# Estimates from a network trained on simulations for materials that may not exist (not first-principles results)

Within ML-r²SCAN+rVV10, amorphous Ge35Sb33Se32 (remark: a learned potential made the glass) is found to have an elastic modulus of 33.7 GPa.
Within ML-r2SCAN meta-GGA, monoclinic GeTi3O8 [C2/c, No. 15] is found to have an E_f of -2.91 eV/atom.
Within ML-r²SCAN with HSE06's shift, a-HfScOxNy (Hf:Sc = 70:30, O:N = 70:30) (remark: a learned potential made the glass; this method failed a lab check) is found to have an estimated band gap energy by the Tauc method of 3.63 eV.
Within ML-r²SCAN, from the Fermi surface, tetragonal Ti6In9Ni2 [I4/mmm, No. 139] is found to have a directionally averaged Drude plasma energy of 2.16 eV.
Within ML-HSE06 hybrid DFT, triclinic SrMgCo(PO4)2 [P-1, No. 2] is found to have an estimated E_gap of 4.84 eV.
The (210) surface of Co2MoGa [Fm-3m] was studied in an ML model of the study of adsorption in HSE06 (starting from r²SCAN's structures), where its CO adsorption energy (HSE06) equals -2.22 eV.
Within ML-r2SCAN meta-GGA, monoclinic KBiTe2 [C2, No. 5] is found to have an isotope-pure κ_ph at room temperature, averaged over directions (BTE, r2SCAN) of 0.72 W/(m K).
an InBr (010)/InP (111)B stack, lattice match 2 was studied in ML-r²SCAN+rVV10 (remark: this method failed a lab check), where its work of separation equals 0.60 J/m2.
Within ML-r2SCAN meta-GGA, monoclinic Pb17BiTi6O36 [Pm, No. 6] (for T = 300 K) is found to have an isotope-pure lattice thermal conductivity (LTC) of 1.09 W/(m K).
Ba2Zn2Cr6Si4Ge [P-6m2] was studied in ML-r2SCAN meta-GGA, where its elastic shear modulus equals 45.5 GPa.
orthorhombic NbBrF8 [Pcca, No. 54] was studied in ML-r²SCAN+rVV10, where its E_f equals -2.45 eV/atom.
Within ML-r2SCAN meta-GGA, B39Fe45Ta16 metallic glass (remark: a learned potential made the glass) is found to have a formation energy E_f of -0.10 eV/atom.